Estimates for ideal, clean interfaces

Compound & Theory & Remark & Work of separation W_sep [J m-2] \\
\hline
Pm-3n V3Ge(100) on Immm LiC(101) & estimated r2SCAN+rVV10 & this method failed a lab check: work of separation & 1.7 \\